ordered Mg0.25Cd0.75Te (P-43m), Te self-interstitial, growth conditions most conducive to defect formation
functional: ML-r²SCAN+rVV10 with HSE06 band edges
remark: further charges may be stable
formation energy E_f of the defect with charge +2 for a Fermi level at the top of the valence band: 1.28 eV

MgSnP2 (I-42d), interstitial P, in the growth that favours it most
functional: ML-r²SCAN+rVV10 with HSE06 band edges
remark: further charges may be stable
formation energy E_f of the defect with charge +2 for a Fermi level at the top of the valence band: 1.73 eV

GaAlF6 (R-3), V on Ga's site, in the growth that favours it most
functional: ML-r²SCAN with HSE06 band edges
remark: further charges may be stable
formation energy E_f of the defect with charge +2 for a Fermi level at the top of the valence band: -5.76 eV

BaCaSi (Pnma), Si self-interstitial, growth conditions most conducive to defect formation
functional: ML-r²SCAN with HSE06 band edges
remark: further charges may be stable
formation energy E_f of the defect with charge +2 for a Fermi level at the top of the valence band: 1.01 eV

NiZn2GaSe4 (I-42m), Se vacancy, growth conditions most conducive to defect formation
functional: ML-r²SCAN with HSE06 band edges
remark: further charges may be stable
formation energy E_f of the defect with charge +2 for a Fermi level at the top of the valence band: 1.34 eV

HoTaO4 (C2/c), Ba substituting for Ho, growth conditions most conducive to defect formation
functional: ML-r²SCAN with HSE06 band edges
remark: further charges may be stable
formation energy E_f of the defect with charge +2 for a Fermi level at the top of the valence band: 1.84 eV

HfS2 (Fd-3m), O on S's site, in the growth that favours it most
functional: ML-r²SCAN with HSE06 band edges
remark: further charges may be stable
formation energy E_f of the defect with charge +2 for a Fermi level at the top of the valence band: 1.21 eV

Cu2MgSnSe2Te2 (Fmm2), Sn vacancy, growth conditions most conducive to defect formation
functional: ML-r²SCAN with HSE06 band edges
remark: further charges may be stable
formation energy E_f of the defect with charge +2 for a Fermi level at the top of the valence band: 2.31 eV

AlGaSi2SnO8 (P-1), Co substituting for Ga, growth conditions most conducive to defect formation
functional: ML-r²SCAN with HSE06 band edges
remark: further charges may be stable
formation energy E_f of the defect with charge +2 for a Fermi level at the top of the valence band: 0.78 eV

ordered Mg0.5Zn0.5Se (Pmc21), Se self-interstitial, growth conditions most conducive to defect formation
functional: ML-r²SCAN with HSE06 band edges
remark: further charges may be stable
formation energy E_f of the defect with charge +2 for a Fermi level at the top of the valence band: 0.77 eV

BaAl4O7 (Pnma), N on O's site, in the growth that favours it most
functional: ML-r²SCAN with HSE06 band edges
remark: further charges may be stable
formation energy E_f of the defect with charge +2 for a Fermi level at the top of the valence band: -0.55 eV

Li2Mo2O7 (P-1), N substituting for O, growth conditions most conducive to defect formation
functional: ML-r²SCAN with HSE06 band edges
remark: further charges may be stable
formation energy E_f of the defect with charge +2 for a Fermi level at the top of the valence band: 0.55 eV

Sb2W3O12 (P21/c), W vacancy, growth conditions most conducive to defect formation
functional: ML-r²SCAN with HSE06 band edges
remark: further charges may be stable
formation energy E_f of the defect with charge +2 for a Fermi level at the top of the valence band: 4.57 eV

Li3HoP2 (P-3m1), Ho self-interstitial, growth conditions most conducive to defect formation
functional: ML-r²SCAN with HSE06 band edges
remark: further charges may be stable
formation energy E_f of the defect with charge +2 for a Fermi level at the top of the valence band: 1.62 eV

ordered AgIn0.5Al0.5Te2 (I-4), In-on-Ag antisite defect, growth conditions most conducive to defect formation
functional: ML-r²SCAN+rVV10 with HSE06 band edges
remark: further charges may be stable
formation energy E_f of the defect with charge +2 for a Fermi level at the top of the valence band: -0.47 eV

Sr3Ta6Si4O26 (P-62m), Ti substituting for Ta, growth conditions most conducive to defect formation
functional: ML-r²SCAN with HSE06 band edges
remark: further charges may be stable
formation energy E_f of the defect with charge +2 for a Fermi level at the top of the valence band: -0.50 eV

NdOCl (P4/nmm), Co on O's site, in the growth that favours it most
functional: ML-r²SCAN with HSE06 band edges
remark: further charges may be stable
formation energy E_f of the defect with charge +2 for a Fermi level at the top of the valence band: -3.46 eV

Mg2ZnTeS2 (Cmc21), Mg vacancy, growth conditions most conducive to defect formation
functional: ML-r²SCAN with HSE06 band edges
remark: further charges may be stable
formation energy E_f of the defect with charge +2 for a Fermi level at the top of the valence band: 1.11 eV

Ba3TiTe5 (I4/mcm), Mn substituting for Ti, growth conditions most conducive to defect formation
functional: ML-r²SCAN+rVV10 with HSE06 band edges
remark: further charges may be stable
formation energy E_f of the defect with charge +2 for a Fermi level at the top of the valence band: 0.98 eV

ordered Hg0.5Cd0.5Te (I-42d), Te-on-Hg antisite defect, growth conditions most conducive to defect formation
functional: ML-r²SCAN+rVV10 with HSE06 band edges
remark: further charges may be stable
formation energy E_f of the defect with charge +2 for a Fermi level at the top of the valence band: 1.03 eV

HgCd2S3 (Fdd2), Hg-on-Cd antisite defect, growth conditions most conducive to defect formation
functional: ML-r²SCAN with HSE06 band edges
remark: further charges may be stable
formation energy E_f of the defect with charge +2 for a Fermi level at the top of the valence band: 0.40 eV

BaRaBe4Al2S8 (R-3m), vanadium substituting for Be, growth conditions most conducive to defect formation
functional: ML-r²SCAN with HSE06 band edges
remark: further charges may be stable
formation energy E_f of the defect with charge +2 for a Fermi level at the top of the valence band: -0.24 eV

ZnSiP2 (I-42d), P self-interstitial, growth conditions most conducive to defect formation
functional: ML-r²SCAN with HSE06 band edges
remark: further charges may be stable
formation energy E_f of the defect with charge +2 for a Fermi level at the top of the valence band: 2.47 eV

ZrCuS2 (P21/c), Zr-on-Cu antisite defect, growth conditions most conducive to defect formation
functional: ML-r²SCAN with HSE06 band edges
remark: further charges may be stable
formation energy E_f of the defect with charge +2 for a Fermi level at the top of the valence band: 1.78 eV

Sb6S7 (P21/m), Sb vacancy, growth conditions most conducive to defect formation
functional: ML-r²SCAN with HSE06 band edges
remark: further charges may be stable
formation energy E_f of the defect with charge +2 for a Fermi level at the top of the valence band: 0.63 eV

K2GeF6 (P-3m1), O substituting for F, growth conditions most conducive to defect formation
functional: ML-r²SCAN with HSE06 band edges
remark: further charges may be stable
formation energy E_f of the defect with charge +2 for a Fermi level at the top of the valence band: -0.85 eV

YCuOSe (P4/nmm), Mn on Cu's site, in the growth that favours it most
functional: ML-r²SCAN with HSE06 band edges
remark: further charges may be stable
formation energy E_f of the defect with charge +2 for a Fermi level at the top of the valence band: -0.06 eV

ScVO4 (I41/a), O vacancy, in the growth that favours it most
functional: ML-r²SCAN with HSE06 band edges
remark: further charges may be stable
formation energy E_f of the defect with charge +2 for a Fermi level at the top of the valence band: -3.70 eV

AlOF (R-3m), O-on-F antisite defect, growth conditions most conducive to defect formation
functional: ML-r²SCAN with HSE06 band edges
remark: further charges may be stable
formation energy E_f of the defect with charge +2 for a Fermi level at the top of the valence band: 0.82 eV

NaNb3O8 (Cmcm), Ti on Nb's site, in the growth that favours it most
functional: ML-r²SCAN with HSE06 band edges
remark: further charges may be stable
formation energy E_f of the defect with charge +2 for a Fermi level at the top of the valence band: -1.28 eV

WO2 (P63/mmc), W self-interstitial, growth conditions most conducive to defect formation
functional: ML-r²SCAN+rVV10 with HSE06 band edges
remark: further charges may be stable
formation energy E_f of the defect with charge +2 for a Fermi level at the top of the valence band: 5.10 eV

In2S3 (R-3c), N substituting for S, growth conditions most conducive to defect formation
functional: ML-r²SCAN with HSE06 band edges
remark: further charges may be stable
formation energy E_f of the defect with charge +2 for a Fermi level at the top of the valence band: 1.64 eV